Estimated by a model fitted to DFT

## 2H-MoS2 (P63/mmc), Re on Mo's site next to interstitial vanadium (V, which isn't a vacancy)
ML-hybrid DFT (HSE06) results
Eb ((Re_Mo–vanadium_i)^• formed from Re_Mo^× + vanadium_i^•, positive if bound): 0.34 eV

## bixbyite Sc2O3, Zn_Sc-H_i complex
surrogate HSE06 results
remark: shallow levels aren't counted
energy of the +2/+1 transition above the valence band top: 0.41 eV

## wurtzite GaN, Y replacing a Ga atom paired with Zn replacing a Ga atom
estimated HSE06 results
neutral binding energy: 0.12 eV

## silicon, single Co interstitial with one H atom in an interstitial position as its nearest neighbour
ML-predicted HSE06 results
remark: shallow levels aren't counted
+2/0 ionization level above the VBM: 0.06 eV

## monoclinic HfO2, interstitial Li next to interstitial Ni
ML-HSE06 results
remark: shallow levels aren't counted
+1/0 transition level relative to the CBM (downward): 0.68 eV

## 4H-SiC (P63mc), As on C's site next to interstitial O
surrogate HSE06 results
energy released by the reaction As_C(+1) + O_i(0) → As_C–O_i(+1): -0.13 eV

## CaF2 (Fm-3m), Zr migration by the interstitial mechanism, fluorite-type, charge +4
ML-estimated r2SCAN results
migration energy: 2.98 eV

## alpha-Al2O3, vacancy of Al next to interstitial Cu
surrogate HSE06 results
remark: shallow levels aren't counted
thermodynamic charge transition level (+1/0) from the valence band: 1.1 eV

## SnO2, Ge_i [+4], rutile
ML-HSE06 results
migration barrier: 0.52 eV

## wurtzite ZnO, 1NN complex of C on the O sublattice with an interstitial H atom
estimated HSE06 results
stabilization energy of the pair in C_O(-1) + H_i(+1) → C_O–H_i(0): 1.47 eV

## wurtzite AlN, interstitial C atom carrying total charge +4
estimated HSE06 results
hopping barrier for long-range diffusion: 1.96 eV

## beta-Si3N4, one Mn atom in place of a host Si atom next to a single O atom replacing N
estimated HSE06 results
remark: shallow levels aren't counted
location of ε(-1/-3) above the valence band edge: 5.19 eV